Estimated by a model fitted to DFT

SrTl (100) (Pm-3m)/As2S3 (010) (P21/c); surrogate r2SCAN+rVV10 (remark: this method failed a lab check: work of separation); interfacial work of separation: 1.7 J m-2
Nb2Se (100) (C2/m)/ThIr5 (11-21) (P6/mmm); surrogate r2SCAN+rVV10; interfacial work of separation: 3.2 J m-2
P4/mbm Nb3B2(100) on Fd-3m Gd2Ti2O7(100); surrogate r2SCAN+rVV10 (remark: this method failed a lab check: work of separation); interfacial work of separation: 2 J m-2
Pt (111) (Fm-3m)/TaN (100) (Fm-3m); surrogate r2SCAN+rVV10; interfacial work of separation: 4.3 J m-2
YPt2 (110) (Fd-3m)/NiGe (001) (Pnma); surrogate r2SCAN+rVV10; interfacial work of separation: 2.9 J m-2
TiAl3 (101) (I4/mmm)/YZn (110) (Pm-3m); surrogate r2SCAN+rVV10; interfacial work of separation: 2.8 J m-2
Ccce AuSn4(001) on P3121 BaZnO2(10-10); surrogate r2SCAN+rVV10 (remark: this method failed a lab check: work of separation); interfacial work of separation: 0.9 J m-2
P42/mnm SnO2(101) on R-3 La4Ti3O12(01-12); surrogate r2SCAN+rVV10; interfacial work of separation: 1.4 J m-2
FeAl3Si2 (100) (Pbcn)/DyCl3 (001) (Cmcm); surrogate r2SCAN+rVV10 (remark: this method failed a lab check: work of separation); interfacial work of separation: 0.4 J m-2
LiPb (10-11) (R-3m)/CoGe (110) (C2/m); surrogate r2SCAN+rVV10; interfacial work of separation: 1.8 J m-2
Zr5Al3C (10-10) (P63/mcm)/GaP (100) (F-43m); surrogate r2SCAN+rVV10 (remark: this method failed a lab check: work of separation); interfacial work of separation: 2.5 J m-2
CoSn2 (101) (I4/mcm)/SrMg (100) (Pm-3m); surrogate r2SCAN+rVV10; interfacial work of separation: 1.8 J m-2
NbAs (001) (I41md)/YNi2 (110) (Fd-3m); surrogate r2SCAN+rVV10; interfacial work of separation: 4.4 J m-2
Ga (100) (Cmce)/KF (100) (Fm-3m); surrogate r2SCAN+rVV10 (remark: this method failed a lab check: work of separation); interfacial work of separation: 0.3 J m-2
I4/mcm CoSn2(110) on P6/mmm YCo5(11-21); surrogate r2SCAN+rVV10; interfacial work of separation: 3 J m-2
ZnP2 (001) (P43212)/MgSiN2 (010) (Pna21); surrogate r2SCAN+rVV10; interfacial work of separation: 1.1 J m-2
Fe3Si (111) (Fm-3m)/Bi (0001) (R-3m); surrogate r2SCAN+rVV10; interfacial work of separation: 1.5 J m-2
MoO2 (100) (P42/mnm)/Pd7Se2 (100) (P21/c); surrogate r2SCAN+rVV10; interfacial work of separation: 1.2 J m-2
Pd (110) (Fm-3m)/ZnGeP2 (101) (I-42d); surrogate r2SCAN+rVV10 (remark: this method failed a lab check: work of separation); interfacial work of separation: 3.2 J m-2
Sc3InN (100) (Pm-3m)/Lu (10-10) (P63/mmc); surrogate r2SCAN+rVV10; interfacial work of separation: 2.3 J m-2
W (111) (Im-3m)/RbLuS2 (10-11) (R-3m); surrogate r2SCAN+rVV10 (remark: this method failed a lab check: work of separation); interfacial work of separation: 1 J m-2
TaN (11-20) (P-62m)/Ti (10-10) (P63/mmc); surrogate r2SCAN+rVV10; interfacial work of separation: 5.4 J m-2
TaB (010) (Cmcm)/Ba2ZnBi2 (010) (Ibam); surrogate r2SCAN+rVV10 (remark: this method failed a lab check: work of separation); interfacial work of separation: 1.7 J m-2
Cmcm TaB(010) on P42/mnm RuO2(101); surrogate r2SCAN+rVV10; interfacial work of separation: 5.1 J m-2
Ni3N (10-11) (P6322)/Ag3Sn (001) (Pmmn); surrogate r2SCAN+rVV10; interfacial work of separation: 3 J m-2
W (111) (Im-3m)/BaO2H2 (001) (P21/c); surrogate r2SCAN+rVV10 (remark: this method failed a lab check: work of separation); interfacial work of separation: 1.2 J m-2
InGaO3 (0001) (P63/mmc)/Al4C3 (0001) (R-3m); surrogate r2SCAN+rVV10; interfacial work of separation: 1.3 J m-2
P63/mmc MoSe2(0001) on Fm-3m LiF(100); surrogate r2SCAN+rVV10; interfacial work of separation: 0.3 J m-2
Mo3Te4 (10-11) (R-3)/Sr2Ge (100) (Pnma); surrogate r2SCAN+rVV10 (remark: this method failed a lab check: work of separation); interfacial work of separation: 1.3 J m-2
Cs2S3 (010) (Cmc21)/SrBi2Ta2O9 (100) (Cmc21); surrogate r2SCAN+rVV10; interfacial work of separation: 0.5 J m-2
Cu3Al (021) (Pmmn)/MgGeP2 (110) (I-42d); surrogate r2SCAN+rVV10 (remark: this method failed a lab check: work of separation); interfacial work of separation: 1.8 J m-2
SrZn2P2 (0001) (P-3m1)/Ge (111) (Fd-3m); surrogate r2SCAN+rVV10; interfacial work of separation: 1.4 J m-2